KNbₓSb₁₋ₓO₃ (x = 0.75)/LaScO₃ interface on PbTiO₃(001); an ML model of a dielectric-dependent hybrid+SOC (remark: this method failed a lab check); VBO (first layer − the second layer): -0.35 eV